Crystal, Method, Remark, Interfacial work of separation [J/m^2]
film of zircon-type NbBO₄(110) on hexagonal zinc oxide (112̄0), ML-r2SCAN+rVV10, this method failed a lab check, 0.95
film of tetragonal yttrium disilicide (001) on hexagonal ruthenium(101̄0), ML-r2SCAN+rVV10, this method failed a lab check, 4.88
film of hexagonal YCu₅(101̄0) on orthorhombic dicalcium germanide (001), ML-r2SCAN+rVV10, this method failed a lab check, 1.86
film of cubic zinc sulfide (110) on tetragonal copper gallium diselenide (103), ML-r2SCAN+rVV10, this method failed a lab check, 0.92
film of hexagonal ruthenium(0001) on antiperovskite potassium auride oxide (100), ML-r2SCAN+rVV10, this method failed a lab check, 1.19
film of C15 NdPt₂(111) on trigonal CaZn₂As₂(0001), ML-r2SCAN+rVV10, this method failed a lab check, 2.03
Im-3m Nb(110) on P63/mmc MoS2(0001), ML-r2SCAN+rVV10, this method failed a lab check, 1.88
film of rhombohedral potassium lanthanum sulfide (101̄4) on cubic cadmium sulfide (110), ML-r2SCAN+rVV10, this method failed a lab check, 0.65
Pnma CaTiO3(010) on I-42d ZnSnAs2(100), ML-r2SCAN+rVV10, this method failed a lab check, 0.76
film of tetragonal zirconium silicon sulfide (001) on tetragonal silver indium selenide (110), ML-r2SCAN+rVV10, this method failed a lab check, 0.27
P63/mmc SrCuAs(0001) on P-3m1 ZrS2(0001), ML-r2SCAN+rVV10, this method failed a lab check, 1.17
film of tetragonal Mn₂Au(001) on zircon-type calcium chromate (100), ML-r2SCAN+rVV10, this method failed a lab check, 1.81
film of cubic potassium chloride (100) on cubic manganese sulfide (100), ML-r2SCAN+rVV10, this method failed a lab check, 0.39
"film of cubic ruthenium aluminide (111) on fcc gold(110), fit 4", ML-r2SCAN+rVV10, this method failed a lab check, 3.66
film of CsCl-type thallium chloride (110) on perovskite lanthanum lutetium oxide (001), ML-r2SCAN+rVV10, this method failed a lab check, 1.04
film of cubic TiPtGe(110) on cubic boron arsenide (110), ML-r2SCAN+rVV10, this method failed a lab check, 2.39
film of cubic rubidium iodide (110) on cubic carbon(100), ML-r2SCAN+rVV10, this method failed a lab check, 0.35
film of cubic lead selenide (110) on orthorhombic Y₃TaO₇(010), ML-r2SCAN+rVV10, this method failed a lab check, 0.79
film of hexagonal cadmium sulfide (101̄0) on tetragonal InGaAs₂(100) [zincblende (110)], ML-r2SCAN+rVV10, this method failed a lab check, 0.62
film of monoclinic tantalum ditelluride (201̄) on tetragonal TiAlN₂(001) [rock salt (100)], ML-r2SCAN+rVV10, this method failed a lab check, 1.41
"Fd-3m Si(111) on I41md TaP(101), fit 4", ML-r2SCAN+rVV10, this method failed a lab check, 2.86
Fm-3m SrO(100) on I41/amd TiO2(112), ML-r2SCAN+rVV10, this method failed a lab check, 0.49
film of fcc gold(111) on hexagonal gallium nitride (101̄0), ML-r2SCAN+rVV10, this method failed a lab check, 1.63
"film of hexagonal lithium arsenide (101̄0) on cubic silicon(111), fit 3", ML-r2SCAN+rVV10, this method failed a lab check, 1.44
film of hexagonal magnesium diboride (101̄0) on monoclinic yttrium oxyorthogermanate (111̄), ML-r2SCAN+rVV10, this method failed a lab check, 1.84
film of trigonal discandium carbide (0001) on orthorhombic FeAl₃Si₂(001), ML-r2SCAN+rVV10, this method failed a lab check, 3.01
"film of cubic yttrium nitride (100) on γ-AgI(110), fit 2", ML-r2SCAN+rVV10, this method failed a lab check, 0.59
film of monoclinic zinc pyrovanadate (110) on rock-salt neodymium nitride (100), ML-r2SCAN+rVV10, this method failed a lab check, 1.20
film of zinc-blende zinc telluride (110) on cubic CoGa(110), ML-r2SCAN+rVV10, this method failed a lab check, 1.43
"film of trigonal SrZn₂P₂(101̄1) on tetragonal copper gallium diselenide (110), fit 2", ML-r2SCAN+rVV10, this method failed a lab check, 0.55
film of trigonal tin diselenide (0001) on tetragonal Ba₂TiSi₂O₈(100), ML-r2SCAN+rVV10, this method failed a lab check, 0.31
Cmcm Pd3Te2(010) on Pbam Bi2Al4O9(100), ML-r2SCAN+rVV10, this method failed a lab check, 0.65